All values below are estimates from a machine-learned model of what the named method would give, not calculations or measurements. Some random noise has been added.

The surrogate r2SCAN number for the relaxed work of separation (impurity left on the energetically preferred surface) of TiN(001) on TiO2-ended SrTiO3(001) (cubic perovskite structure) with a sheet density of 2.6e14 Al atoms per cm² between them (remark: not checked against measurements) is 1.20 J/m².
At the surrogate r2SCAN level, the segregation energy (minimum dopant energy over interface sites minus its energy within the semiconductor) for the Hf_i defect at the Ti5Si3/SiGe(001) interface (remark: an idealized interface) is about -3.53 eV.
Density functional theory with surrogate r2SCAN puts the impurity-modified work of separation for Sn(100) in contact with calcium hexaboride-type YB6(111) across an interface containing 4.3e14 S atoms per square centimetre (remark: not checked against measurements) at 0.1 J/m2.
Within surrogate HSE06, the defect-defect binding energy for SiGe, ordered as zinc blende (the real alloy is random) with the Cr_Ge substitutional defect sitting right next to a single Ru atom replacing Si (remark: all defects neutral) comes to about 1.5 eV.
Entry for V-ended VB2(0001) (aluminium diboride structure) covered first with N at a dose of 4.3e14 cm^-2 and then with Au(001) (remark: this method has passed no lab check, and failed one on pairs that react): surrogate r2SCAN+rVV10 work of adhesion (energy per area to part the interface into relaxed surfaces, leaving the impurity where the energy is lower) = about 2.27 J/m².
Evaluating the solute segregation energy (energy with the dopant at its preferred interface site less that with it in the semiconductor) for the IrSi (MnP type)/SiGe(001) heterointerface hosting the Ru_i defect (remark: an idealized interface) with surrogate r2SCAN gives -1.26 eV.
Note that the surrogate r2SCAN segregation energy per atom (most stable interface position minus a position inside the semiconductor) for the Cr interstitial at the interface of Na on SiGe(001) (remark: an idealized interface) is -1.56 eV.
Our surrogate r2SCAN+rVV10 estimate of the work of separation (relaxed separated slabs minus the joined interface, per unit area, with the impurity on its preferred side) for FeB-type TiSi(001) covered first with a sheet density of 2.5e14 F atoms per cm² and then with Ga(010) (remark: this method has passed no lab check, and failed one on pairs that react) is 1.4 J/m².
What does surrogate HSE06 give for the binding energy (drop in energy from two distant neutral defects to one neutral pair) of a complex of Sb occupying one S site and Sb at a site normally held by Mo at nearest-neighbour separation in MoS2 (P63/mmc)? -0.24 eV.
Surrogate HSE06 puts the neutral complex binding energy for α-quartz SiO2 with one Zn atom in an interstitial position sitting right next to an empty Si lattice site at 7.6 eV.
The surrogate HSE06 number for the defect-defect binding energy of the 1NN complex of the Zn_Ge substitutional defect with a single Nb atom replacing Ge in germanium (remark: all defects neutral) is 0.76 eV.
